Machine-learning estimates, not calculations

We ran surrogate r²SCAN+rVV10 on the interface between Tl (0001) and MoO2 (010) (remark: this method has passed no lab check, and failed one on pairs that react) and found that its work of separation (WoS) is 0.66 J m⁻². We ran surrogate r²SCAN+rVV10 on P-62m TaN(10-10) on P21/c Sr2B2O5(100) (remark: this method failed a lab check: work of separation) and found that its work of interfacial separation is 1.82 J m⁻². When NiAs-type RhTe (10-11) deposited on rhombohedral Ba2PCl (01-12) is calculated with surrogate r²SCAN+rVV10 (remark: this method failed a lab check: work of separation), the work of interfacial separation is 0.81 J m⁻². We ran surrogate r²SCAN+rVV10 on orthorhombic Nb5B6 (010) deposited on A15 Nb3Au (100) and found that its work of interfacial separation is 4.67 J m⁻². We ran surrogate r²SCAN+rVV10 on hexagonal TaSi2 (0001) deposited on tetragonal SrNb4O6 (001) and found that its work of interfacial separation is 1.79 J m⁻². We ran surrogate r²SCAN+rVV10 on rhombohedral NaInSe2 (10-11) deposited on InSe (0001) (P63/mmc) and found that its work of interfacial separation is 0.22 J m⁻². When the interface between Be (0001) and TiSi (210) is calculated with surrogate r²SCAN+rVV10 (remark: this method has passed no lab check, and failed one on pairs that react), the work of separation (WoS) is 2.66 J m⁻². We ran surrogate r²SCAN+rVV10 on NiAs-type RhTe (10-10) deposited on tetragonal CuInS2 (103) (remark: this method failed a lab check: work of separation) and found that its work of interfacial separation is 0.63 J m⁻². We ran surrogate r²SCAN+rVV10 on hexagonal Cr2AlC (0001) deposited on tetragonal Sn (101) and found that its work of interfacial separation is 3.25 J m⁻². When I-4 Cu2ZnGeTe4(001) on Fm-3m NaBr(100) is calculated with surrogate r²SCAN+rVV10, the work of interfacial separation is 0.33 J m⁻². When cubic MgPd (100) deposited on chalcopyrite AgInTe2 (001) is calculated with surrogate r²SCAN+rVV10 (remark: this method failed a lab check: work of separation), the work of interfacial separation is 1.89 J m⁻². We ran surrogate r²SCAN+rVV10 on rhombohedral Ti5Al2C3 (0001) deposited on TiO2 (101) (P42/mnm) (remark: this method failed a lab check: work of separation) and found that its work of interfacial separation is 3.46 J m⁻². We ran surrogate r²SCAN+rVV10 on hexagonal WN (10-10) deposited on rhombohedral KHoS2 (10-14) (remark: this method failed a lab check: work of separation) and found that its work of interfacial separation is 0.64 J m⁻². When CsCl-type PrCd (100) deposited on hexagonal CuScO2 (11-22) is calculated with surrogate r²SCAN+rVV10 (remark: this method failed a lab check: work of separation), the work of interfacial separation is 2.52 J m⁻². We ran surrogate r²SCAN+rVV10 on cubic DyH2 (111) deposited on cubic TiC (100) and found that its work of interfacial separation is 2.12 J m⁻². When the interface between Pd (001) and Al-terminated AlB2 (0001) is calculated with surrogate r²SCAN+rVV10 (remark: this method has passed no lab check, and failed one on pairs that react), the work of separation (WoS) is 5.36 J m⁻².